A fitted model's guesses for real and hypothetical materials (not calculations):

When N incorporated on the S sublattice in Rb2AgNbS4 [Fddd] is calculated with ML-hybrid DFT (HSE06) (remark: further charges may be stable), the transition level above valence band (0/-1) is 1.08 eV. When N on Se's site in Ga2SiSe [I-42d] is calculated with ML-hybrid DFT (HSE06) (remark: further charges may be stable), the transition level above valence band (0/-1) is 0.00 eV. When Sc incorporated on the Hf sublattice in hafnium diselenide [P-3m1] is calculated with ML-r2SCAN+rVV10 with HSE06 band edges (remark: further charges may be stable), the transition level above valence band (0/-1) is 0.00 eV. We ran ML-r2SCAN with HSE06 band edges on Hf incorporated on the N sublattice in InAlN2 [Pmc2_1] (remark: further charges may be stable) and found that its transition level above valence band (0/-1) is 2.54 eV. When a Mg-on-S antisite in Mg4HfS6 [C2/m] is calculated with ML-hybrid DFT (HSE06) (remark: further charges may be stable), the transition level above valence band (0/-1) is 2.81 eV. When a Te-on-Mg antisite in Mg2TeSe [Cm] is calculated with ML-hybrid DFT (HSE06) (remark: further charges may be stable), the transition level above valence band (0/-1) is 2.00 eV. We ran ML-r2SCAN with HSE06 band edges on a H-on-O antisite in SrBiO2H [Cmcm] (remark: further charges may be stable) and found that its transition level above valence band (0/-1) is 2.70 eV. We ran ML-hybrid DFT (HSE06) on La on Sr's site in Sr2SiO4 [P21/c] (remark: further charges may be stable) and found that its transition level above valence band (0/-1) is 6.03 eV. When Li incorporated on the Mg sublattice in Sr2MgBiSb [Cmc2_1] is calculated with ML-hybrid DFT (HSE06) (remark: further charges may be stable), the transition level above valence band (0/-1) is 0.00 eV. We ran ML-DD-RSH-CAM on Ni on Pt's site in K8RuPt3Cl24 [Fm-3m] (remark: further charges may be stable) and found that its transition level above valence band (0/-1) is 1.78 eV. We ran ML-hybrid DFT (HSE06) on Zr incorporated on the Hf sublattice in hafnium disulfide [P-3m1] (remark: further charges may be stable) and found that its transition level above valence band (0/-1) is 2.09 eV. We ran ML-r2SCAN with HSE06 band edges on O on F's site in LiAsF6 [R-3] (remark: further charges may be stable) and found that its transition level above valence band (0/-1) is 5.10 eV.